Approximate values from a learned model (not first-principles results).

When the In₀.₃₇₅Ga₀.₆₂₅As₀.₈₇₅Sb₀.₁₂₅/indium phosphide interface grown on In₀.₁₂₅Al₀.₈₇₅Sb(001) is calculated with ML-HSE06 with spin–orbit coupling (remark: this method failed a lab check), the electron barrier from the first layer into the second is 0.42 eV.

We ran ML-r2SCAN+rVV10 on CaCu₂Bi₂ [No. 129] and found that its formation energy is -0.25 eV per atom.

When a Mn dopant on a Fe site (Mn_Fe) in FeO [No. 139] is calculated with an ML model of the study of a defect (r2SCAN, against HSE06's band edges, with one trapped carrier's self-interaction removed) (remark: further charges may be stable), the defect's formation energy in mid-gap, under the growth that favours it is 0.55 eV.

We ran ML-r2SCAN0 on Mn2CuH6C2O6 [P21/c] and found that its formation energy is -1.15 eV per atom.

We ran ML-DFT (r2SCAN) on a La₆C₂O₃N(201̄) slab [No. 12] and found that its surface energy is 0.83 J/m².

When amorphous Hf0.8Mg0.2O1.8 on InGaAs2 is calculated with ML-r2SCAN with hybrid band edges (remark: a learned potential made the glass; this method failed a lab check), the electron barrier is 2.94 eV.

We ran ML-r2SCAN with HSE06's shift on amorphous Zr59Si25Mo16 oxide (remark: a learned potential made the glass; this method failed a lab check) and found that its estimated Tauc gap is 4.21 eV.

We ran ML-DFT (r2SCAN) on a-Si₂₇.₈Sr₈.₁Sc₂.₇O₄₈.₅N₁₂.₉ (remark: a learned potential made the glass) and found that its estimated gap with tail states is 3.52 eV.

When a lanthanum(111) coating on corundum-type alumina(011̄2) is calculated with ML-r2SCAN+rVV10 with HSE06 band edges, the electron barrier is 3.12 eV.

We ran ML-DFT (r2SCAN) on La3Rh4Ga2 [C2/m] and found that its formation energy is -0.83 eV per atom.

When a Cr dopant on a Hf site (Cr_Hf) in LiHo₃Hf₂O₈F₂ [No. 15] is calculated with ML-hybrid DFT (HSE06) (remark: further charges may be stable; 4f levels left out), the transition level above valence band (0/-1) is 2.32 eV.

We ran ML-DFT (r2SCAN) on Ba4Y4ZnAu3 [Fmmm] and found that its shear modulus is 12.8 GPa.

When Sc₄Hf₂Ge₃C₃ [No. 15] is calculated with ML-DFT (r2SCAN), the plasma frequency is 3.38 eV.

When tin disulfide (0001) [P3̄m1] on lanthanum aluminate (011̄2) [R3̄c] is calculated with ML-r2SCAN+rVV10 (remark: this method failed a lab check), the work of separation is 0.48 J/m².

We ran ML-r2SCAN+rVV10 on Ba₃Sr₈CaMg₄O₄ [No. 150] and found that its shear modulus is 14.5 GPa.

We ran ML-HSE06+D3 on Sr₃Eu₄Sb₃I₆Br [No. 6] and found that its formation energy is -1.68 eV per atom.

When a ScZrMnNb₃(011̄2) slab [No. 160] is calculated with ML-RPBE, the adsorption energy of CO by RPBE is -2.86 eV.

When the GaAsSb (93.75% Sb)/InAsP (62.5% P) interface grown on Al₀.₇₅Ga₀.₂₅As₀.₁₈₇₅Sb₀.₈₁₂₅(001) is calculated with ML-HSE06 with spin–orbit coupling (remark: this method failed a lab check), the hole barrier from the first layer into the second is 0.75 eV.

When monolayer ZrNCl on NbSe2 is calculated with ML-r2SCAN+rVV10 with HSE06 band edges (remark: this method failed a lab check), the electron barrier is 1.13 eV.

We ran an ML model of a learned potential on amorphous Mg40Ta36Sb24 oxide and found that its density is 5.38 g/cm³.

When tin(100) [I4₁/amd] on Sr₄P₂O(001) [I4/mmm] is calculated with ML-r2SCAN+rVV10 (remark: this method failed a lab check), the work of separation is 0.85 J/m².

When a zirconium diselenide (0001) [P3̄m1]/AlGaN₂(010) [Pmc2₁] [wurtzite (10-10)] heterostructure is calculated with ML-r2SCAN+rVV10 with HSE06 band edges, the valence offset (film less substrate) is 0.95 eV.

When a Mg₆NpGa₄Si₆(001) slab [No. 12] is calculated with ML-RPBE, the adsorption energy of N by RPBE is -0.16 eV.

When a H interstitial (Hᵢ) in SrSc₂Al₂Ag₄O₁₀ [No. 2] is calculated with ML-r2SCAN with HSE06 band edges (remark: further charges may be stable), the transition level above valence band (+1/0) is 1.54 eV.

When the (Ce_La + La_Ce) defect complex in La₂CeTh₄O₁₃ [No. 1] (charge: 0) is calculated with ML-DFT (r2SCAN), the energy to exchange two nearby atoms is -0.19 eV.

We ran ML-hybrid DFT (HSE06) on amorphous arsenic-antimony-tellurium-selenium (14 at.% As, 38 at.% Sb, 31 at.% Te and 17 at.% Se) (remark: a learned potential made the glass) and found that its estimated gap without tail states is 1.35 eV.

We ran ML-r2SCAN+rVV10 on amorphous In18Sb11Te71 (remark: a learned potential made the glass) and found that its formation energy is -0.11 eV/atom.

We ran ML-r2SCAN+rVV10 with HSE06 band edges on a Ta₂Se(001) [P4/nmm]/dicalcium germanide (011) [Pnma] Schottky contact (remark: this method failed a lab check) and found that its electron barrier is 0.68 eV.

We ran ML-r2SCAN+rVV10 on calcium fluoride (110) [Fm3̄m] on AgCu₂PS₄(110) [Pmn2₁] (remark: this method failed a lab check) and found that its work of separation is 0.37 J/m².

We ran ML-hybrid DFT (HSE06) on Ra₃MnO₅ [No. 15] and found that its estimated band gap is 2.73 eV.

When a-SiO₂/(Gd,Pr)O_x/a-HfO₂ (Gd:Pr = 75:25 in the interlayer) is calculated with ML-DFT (r2SCAN) (remark: a learned potential made the glass; this method failed a lab check; the HfO2 is largely crystalline), the threshold shift is -0.496 V.

We ran ML-r2SCAN+rVV10 on a-B-Pb-Sn-O (cation ratio B:Pb:Sn = 59:32:9) (remark: a learned potential made the glass) and found that its formation energy is -2.15 eV/atom.